{"formula": "amorphous Co43Nb38Sc19 oxide", "xc": "ML-r²SCAN", "remark": "a learned potential made the glass", "static relative permittivity": 19.4}